Estimates, from a fitted model

# ML-estimated C44 [GPa]; ML-estimated melting point [K]; ML-estimated enthalpy of formation ΔH_f [eV/atom]
Rh1.4Pb1.6 = 46 1172 -0.18
Hg0.5Cd0.5F2 (Fm-3m) = 14 977 -1.98
Ga2 O12 Si3 Zn3 = 76 1708 -2.57
cuprous fluoride = 16 867 -1.20
Pt0.9Cd0.1 = 90 1832 -0.07
Pm3TmGeO8 = 59 2212 -3.47
K0.99Rb0.01Br = 4.9 987 -2.04
Ag1 Cr2 O8 Rb3 (P-3m1) = 11 956 -1.80
Ge2 Ir1 = 45 1406 -0.29
Fe0.29Mn0.71 (Fm-3m) = 130 1452 -0.04
Au4 Ni1 (Fm-3m) = 55 1187 0.03
Ag1 Ba5 F7 P3 V1 = 30 1383 -2.84
As3 Fe2 P1 = 90 1280 -0.34
Ta0.32V0.68 = 45 2232 -0.11
Al2 As5 In3 = 39 1310 -0.41
Pt0.92Cu0.08 = 90 1815 0.00
Cd3 Cl17 Cs3 Re2 = 6.6 727 -1.41
SmTe3 = 16 1360 -1.04
Ag2 Hg1 In4 S4 Se4 = 18 1129 -0.53
Na6Ge5S13 = 13 844 -0.87
Br3 K5 O14 Ti2 = 19 930 -1.45
EuTi0.97Nb0.03O3 = 110 2210 -3.46
Os0.95Fe0.05 (P63/mmc) = 260 3058 -0.02
PtIn (Pm-3m) = 57 1544 -0.56